Q: What does ML-r²SCAN+rVV10 give for tetragonal LaOF(100) covered by cubic SrTiO$_3$(110), coincidence cell 2 (remark: this method failed a lab check)?
A: The interface separation energy is 1.1 J m-2.

Q: What does ML-r²SCAN+rVV10 give for orthorhombic KNbO$_3$(100) covered by cubic La$_2$O$_3$(110) (remark: this method failed a lab check)?
A: The interface separation energy is 1.1 J m-2.

Task: estimate the ML-r²SCAN+rVV10 result for orthorhombic ZnSb(001) covered by cuprite Cu$_2$O(111) (remark: this method failed a lab check).
Answer: interface separation energy 1.2 J m-2

Q: What does ML-r²SCAN+rVV10 give for cubic BP(111)A covered by cubic SrSe(100), coincidence cell 3 (remark: this method failed a lab check)?
A: The interface separation energy is 0.8 J m-2.

Q: What does ML-r²SCAN+rVV10 give for monoclinic HfZrO$_4$(001) [ferroelectric hafnia (100)] covered by fcc Co(100) (remark: this method failed a lab check)?
A: The interface separation energy is 1.7 J m-2.

Task: estimate the ML-r²SCAN+rVV10 result for P6/mmm SrAg5(11-21) on Pnma SrCaSi(100) (remark: this method failed a lab check).
Answer: interface separation energy 1.1 J m-2

Task: estimate the ML-r²SCAN+rVV10 result for tetragonal MgSiAs$_2$(001) covered by tetragonal Sr$_2$ZnN$_2$(001) (remark: this method failed a lab check).
Answer: interface separation energy 1.0 J m-2

Task: estimate the ML-r²SCAN+rVV10 result for Fm-3m SrO(100) on Pnma AgSbO2(001) (remark: this method failed a lab check).
Answer: interface separation energy 0.7 J m-2

Task: estimate the ML-r²SCAN+rVV10 result for orthorhombic Ba$_3$P$_4$(110) covered by body-centered tetragonal In(101) (remark: this method failed a lab check).
Answer: interface separation energy 0.8 J m-2

Q: What does ML-r²SCAN+rVV10 give for Fm-3m PbTe(110) on Fdd2 Ba3P4(100) (remark: this method failed a lab check)?
A: The interface separation energy is 0.8 J m-2.

Q: What does ML-r²SCAN+rVV10 give for trigonal MgCl$_2$(0001) covered by hexagonal Zr(0001) (remark: this method failed a lab check)?
A: The interface separation energy is 0.3 J m-2.

Task: estimate the ML-r²SCAN+rVV10 result for tetragonal MnIr(101) covered by tetragonal CdZnTe$_2$(100) [zincblende (110)] (remark: this method failed a lab check).
Answer: interface separation energy 1.8 J m-2

Q: What does ML-r²SCAN+rVV10 give for NaCl-type ThGe(100) covered by cubic SrTl(100) (remark: this method failed a lab check)?
A: The interface separation energy is 1.4 J m-2.

Q: What does ML-r²SCAN+rVV10 give for Pnma PtSi(011) on P63mc GaN(10-10) (remark: this method failed a lab check)?
A: The interface separation energy is 2.4 J m-2.

Task: estimate the ML-r²SCAN+rVV10 result for Pm-3m VRh3(100) on Pm-3m NbO(100) (remark: this method failed a lab check).
Answer: interface separation energy 5.1 J m-2

Task: estimate the ML-r²SCAN+rVV10 result for tetragonal SnO$_2$(110) covered by chalcopyrite CuBS$_2$(101) (remark: this method failed a lab check).
Answer: interface separation energy 1.0 J m-2

Q: What does ML-r²SCAN+rVV10 give for C49 ZrSi$_2$(010) covered by rutile IrO$_2$(110), coincidence cell 3 (remark: this method failed a lab check)?
A: The interface separation energy is 4.3 J m-2.

Task: estimate the ML-r²SCAN+rVV10 result for tetragonal AgYTe$_2$(101) covered by tetragonal SnO$_2$(100) (remark: this method failed a lab check).
Answer: interface separation energy 1.2 J m-2

Q: What does ML-r²SCAN+rVV10 give for P63/mmc C(0001) on P-3m1 MgBe2N2(0001) (remark: this method failed a lab check)?
A: The interface separation energy is 0.4 J m-2.

Q: What does ML-r²SCAN+rVV10 give for cubic CuBr(110) covered by cubic LiBr(100) (remark: this method failed a lab check)?
A: The interface separation energy is 0.2 J m-2.

Q: What does ML-r²SCAN+rVV10 give for γ-Bi$_2$MoO$_6$(100) covered by bcc Li(100) (remark: this method failed a lab check)?
A: The interface separation energy is 2.8 J m-2.

Q: What does ML-r²SCAN+rVV10 give for CsCl-type YbIn(100) covered by cubic Nb$_3$Sn(100) (remark: this method failed a lab check)?
A: The interface separation energy is 2.8 J m-2.

Task: estimate the ML-r²SCAN+rVV10 result for P63/mmc InSe(0001) on Pmc21 AlGaN2(100) [wurtzite (11-20)], fit 4 (remark: this method failed a lab check).
Answer: interface separation energy 0.4 J m-2

Q: What does ML-r²SCAN+rVV10 give for I4/mcm W5Si3(110) on R3m MoS2(0001) (remark: this method failed a lab check)?
A: The interface separation energy is 1.3 J m-2.